# Properties predicted by machine learning for real and hypothetical materials (not calculations)

Ag(001)/scheelite-type SrMoO₄(001) was studied in ML-r2SCAN+rVV10 (remark: this method failed a lab check), where its ideal work of separation equals 0.52 J m-2.